Approximate values: calculated results with some random noise added.

Modelling wide model 1 of the a-Ti0.50Si0.50/Si interface with As_Si in plane 5 (site 8, 4 Si in the first shell) with approximate HSE06 + spin-orbit coupling, one finds that the shift of the electron barrier is -0.23 eV.
Entry for substitutional Y on the Zr site neighboring substitutional Nb on the Zr site in monoclinic ZrO2 (P2_1/c): approximate DFT-HSE06 transition level above valence band (-1/-2) = about 4.80 eV.
This section concerns a Zn vacancy neighboring Ga on the Zn site in InGaZnO4 (P2/m, an ordered alloy), whose lowest energy found relative to the nearest pair (charge -1, 4.61 Å apart) in approximate DFT-r2SCAN is about 0.39 eV.
Note on AlSb/Zn0.9375Cd0.0625Te on AlSb(110) (remark: this method failed a lab check: barrier for electrons): electron barrier from the first layer into the second with approximate HSE06 + spin-orbit coupling is about 0.01 eV.
According to approximate DFT-HSE06, the metastable transition level above valence band (+1/0) for substitutional N on the O site neighboring substitutional Al on the Sc site in cubic Sc2O3 equals about 2.25 eV.
The approximate DFT-HSE06 binding energy (positive if they attract) (between neutral defects) for a silicon–oxygen divacancy in zircon-type ZrSiO4 (remark: v_O–v_Si can rearrange into a lower defect; v_Si(0) can rearrange into a lower defect; the host may rearrange around v_Si(0); v_Si can rearrange into a lower defect) is about 6.3 eV.
With the approximate DFT-r2SCAN functional, the segregation energy (from the interior of Al0.5Ga0.5As) for B replacing Al or Ga at the interface of Al0.5Ga0.5As grown on GaAs(001) (0.78×10¹⁴ per cm²) works out to -0.13 eV.
Density functional theory with approximate DFT-r2SCAN puts the segregation energy (from the interior of Ge) for Be in place of Ge or Si at the interface of Si0.5Ge0.5 on Ge(001) (1.55×10¹⁴ per cm²) (remark: the alloy is an ordered stand-in) at about 0.11 eV.
In the approximate DFT-r2SCAN description of vacancy-assisted diffusion of substitutional Sn on Al sites in Al2O3 (C2/m, θ-phase, doubly negative) (remark: The r2SCAN search in the smaller supercell gave a path whose top lies 0.3 eV above this path's highest saddle in that same cell), the migration barrier (along [0 1 0]) is about 2.59 eV.
For a system consisting of a substitutional Mg atom neighboring a substitutional Ge atom in diamond (C), the approximate DFT-HSE06 binding energy (positive if they attract) (between neutral defects) is 2.4 eV.
Approximate r2SCAN (VASP, unrelaxed, spin orbit: False) puts the segregation energy from the bulk for silicon contacted by amorphous Ti0.33Si0.67 (sample 4) with Sb in place of Si at site 2 of plane 2 (4 neighboring Si atoms) at -0.51 eV.
Applied to Fe migration by the vacancy mechanism in La2O3 (P-3m1, hexagonal, on La's site, paired with a vacancy of La, charge -3, unpaired electrons: 5), approximate DFT-r2SCAN gives the migration barrier (within the (0 0 1) plane) as 1.1 eV.
For reference, the approximate DFT-HSE06 partition energy (inside In0.5Al0.5P less inside In0.5Ga0.5P) for Ge_Al, Ge_Ga or Ge_In at the In0.5Al0.5P/In0.5Ga0.5P(001) interface (1.55×10¹⁴ per cm²) is -0.03 eV.
Q: What is the approximate DFT-HSE06 binding energy (positive if they attract) (Fermi level at the conduction band's bottom) for Bi on Ge's site next to a vacancy of Ge in diamond-cubic Ge (Fd-3m)? A: 1.98 eV.
The approximate DFT-r2SCAN prediction for the migration barrier (in all three dimensions) of diffusion of interstitial Cl in C (Fd-3m, diamond-cubic, singly positive) is 0.23 eV.
